Estimated by a model fitted to DFT

Crystal & Theory & Remark & Work of separation W$_{sep}$ [J m-2] \\
\hline
C2/c Cu$_6$Sn$_5$ (001) grown on Pm$\bar{3}$m SrTiO$_3$ (100) & ML-r2SCAN+rVV10 & this method failed a lab check: work of separation & 0.87 \\
RuAl (110) in contact with ScPO$_4$ (100) (zircon type) & ML-r2SCAN+rVV10 & this method failed a lab check: a work of adhesion's change between two substrates & 0.68 \\
P-3m1 Ti2O(0001) on R-3m RbPrSe2(10-11) & ML-r2SCAN+rVV10 & this method failed a lab check: work of separation & 1.27 \\
Pca2$_1$ ZrO$_2$ (110) grown on P2$_1$/m ZrS$_3$ (001) & ML-r2SCAN+rVV10 & - & 0.58 \\
P6$_3$/mmc Pm (0001) grown on P6/mmm CoSn (20$\bar{2}$1) & ML-r2SCAN+rVV10 & - & 2.84 \\
Pm$\bar{3}$n V$_3$Sn (100) grown on Ibam V$_6$Si$_5$ (010) & ML-r2SCAN+rVV10 & - & 4.67 \\
P2$_1$/m TiS$_3$ (10$\bar{1}$) grown on I$\bar{4}$3d Th$_3$Sb$_4$ (110) & ML-r2SCAN+rVV10 & - & 0.83 \\
Fm$\bar{3}$m GeTe (110) grown on P2$_1$3 FeSi (110) & ML-r2SCAN+rVV10 & - & 2.01 \\
Pm$\bar{3}$m LaPb$_3$ (100) grown on Pnma ScAlO$_3$ (100) & ML-r2SCAN+rVV10 & this method failed a lab check: work of separation & 1.42 \\
F$\bar{4}$3m ScNiSb (110) grown on C2/m BiSe$_2$ (100) & ML-r2SCAN+rVV10 & - & 2.17 \\
P6$_3$22 Ni$_3$N (0001) grown on P$\bar{3}$m1 MgCl$_2$ (0001) & ML-r2SCAN+rVV10 & this method failed a lab check: work of separation & 0.32 \\
I4/m Ti$_5$Te$_4$ (110) grown on Cmcm TaB (001) & ML-r2SCAN+rVV10 & - & 1.88 \\
I$\bar{4}$ Ti$_3$Ge (101) grown on P6$_3$/mmc Zr (10$\bar{1}$1) & ML-r2SCAN+rVV10 & - & 3.57 \\
P3$_1$21 AlPO$_4$ (0001) grown on P$\bar{3}$m1 BaMg$_2$Bi$_2$ (0001) & ML-r2SCAN+rVV10 & - & 1.77 \\
Fm$\bar{3}$m Rh (100) grown on P6$_3$mc InN (11$\bar{2}$0) & ML-r2SCAN+rVV10 & this method failed a lab check: work of separation & 2.85 \\
R$\bar{3}$m Sr$_3$V$_2$O$_8$ (0001) grown on R$\bar{3}$m B$_6$O (0001) & ML-r2SCAN+rVV10 & - & 1.78 \\
Fddd Ag$_2$SeO$_4$ (001) grown on P$\bar{3}$m1 Mg$_3$Nb$_6$O$_{11}$ (0001) & ML-r2SCAN+rVV10 & - & 1.56 \\
Ibam Ti$_6$Ge$_5$ (110) grown on Fm$\bar{3}$m Ag (111) & ML-r2SCAN+rVV10 & - & 2.33 \\
I4/mcm Ir$_3$Si (110) grown on Pnnm Pd$_2$B (101) & ML-r2SCAN+rVV10 & - & 4.47 \\
Pm$\bar{3}$m VTc (110) grown on Fm$\bar{3}$m Pd (110) & ML-r2SCAN+rVV10 & - & 4.48 \\
Fm$\bar{3}$m Ir (100) grown on I$\bar{4}$2m Cu$_2$CdSiTe$_4$ (001) & ML-r2SCAN+rVV10 & this method failed a lab check: work of separation & 2.73 \\
R-3m PtCoO2(01-12) on P4/mmm PdHg(101) & ML-r2SCAN+rVV10 & - & 1.58 \\
Fm-3m YB12(110) on Fm-3m K2O(110) & ML-r2SCAN+rVV10 & this method failed a lab check: work of separation & 2.33 \\
P4/mmm CoPt (100) grown on I4/mmm VNi$_3$ (001) & ML-r2SCAN+rVV10 & - & 4.96 \\
I4/mcm CuAl$_2$ (101) grown on Fm$\bar{3}$m NaH (100) & ML-r2SCAN+rVV10 & this method failed a lab check: work of separation & 0.61 \\
Immm V$_3$B$_4$ (001) grown on Fm$\bar{3}$m ErSb (100) & ML-r2SCAN+rVV10 & - & 2.98 \\
P4/mmm FePd(101) on I4/mmm Ba4Sb2O(001) & ML-r2SCAN+rVV10 & this method failed a lab check: work of separation & 1.31 \\
Pmmn RuB$_2$ (110) grown on P$\bar{6}$m2 TaN (10$\bar{1}$0) & ML-r2SCAN+rVV10 & - & 2.35 \\
Fdd2 Ba3P4(110) on R3m BaTiO3(11-20) & ML-r2SCAN+rVV10 & - & 1.01 \\
P2$_1$/c MoO$_2$ (010) grown on P3$_1$21 GaPO$_4$ (0001) & ML-r2SCAN+rVV10 & this method failed a lab check: work of separation & 1.52 \\
In (101) in contact with Mg-terminated MgB$_2$ (0001) (aluminium diboride type) & ML-r2SCAN+rVV10 & this method has passed no lab check, and failed one on pairs that react & 1.45 \\
Im$\bar{3}$m Mo (110) grown on P3$_2$21 CaIr$_2$P$_2$ (0001) & ML-r2SCAN+rVV10 & this method failed a lab check: work of separation & 3.58 \\